Surrogate-model predictions

ML-estimated HSE06 run on 4H-SiC (space group P63mc), interstitial F atom immediately neighbouring the Li interstitial finished: binding energy (positive if they attract) (between neutral defects) = 4.23 eV